- Ag (111) coating on andalusite-type Al$_2$SiO$_5$ (001): ML-r2SCAN+rVV10 with HSE06 band edges electron barrier 3.62 eV
- Pt (001) coating on TiO$_2$ (001) (brookite type): ML-r2SCAN+rVV10 with HSE06 band edges electron barrier 1.12 eV
- Rh (001) coating on ilmenite-type MgTiO$_3$ (0001): ML-r2SCAN+rVV10 with HSE06 band edges electron barrier 1.98 eV
- Zn(0001) on La2SiO5(−101) (X1 oxyorthosilicate structure): ML-r2SCAN+rVV10 with HSE06 band edges electron barrier 2.67 eV
- Fe (110) coating on Sr-terminated orthorhombic perovskite-type SrZrO$_3$ (010): ML-r2SCAN+rVV10 with HSE06 band edges electron barrier 1.41 eV
- Tl (0001) coating on rutile-type ZnF$_2$ (100): ML-r2SCAN+rVV10 with HSE06 band edges electron barrier 0.25 eV
- Cd(0001) on Sc2O3(110) (bixbyite structure): ML-r2SCAN+rVV10 with HSE06 band edges electron barrier 2.18 eV
- Pb (111) coating on matlockite-type BiOCl (001): ML-r2SCAN+rVV10 with HSE06 band edges electron barrier -0.15 eV
- W(110) on Li2O(111) (antifluorite structure): ML-r2SCAN+rVV10 with HSE06 band edges electron barrier 5.04 eV
- Sr(001) on CaF2(110) (fluorite structure): ML-r2SCAN+rVV10 with HSE06 band edges electron barrier 1.69 eV
- Sb (0001) coating on wolframite-type ZnWO$_4$ (010): ML-r2SCAN+rVV10 with HSE06 band edges electron barrier 0.86 eV
- Sc (0001) coating on SiO$_2$ (101) (α-cristobalite type): ML-r2SCAN+rVV10 with HSE06 band edges electron barrier 2.48 eV
- Os (0001) coating on orthorhombic perovskite-type CaZrO$_3$ (001): ML-r2SCAN+rVV10 with HSE06 band edges electron barrier 2.06 eV
- Ti (0001) coating on orthorhombic perovskite-type NaTaO$_3$ (010): ML-r2SCAN+rVV10 with HSE06 band edges electron barrier 0.07 eV
- Ce (001) coating on GeO$_2$ (110) (rutile type): ML-r2SCAN+rVV10 with HSE06 band edges electron barrier 0.27 eV
- TiN(001) on In2O3(01−12) (corundum structure): ML-r2SCAN+rVV10 with HSE06 band edges electron barrier -0.65 eV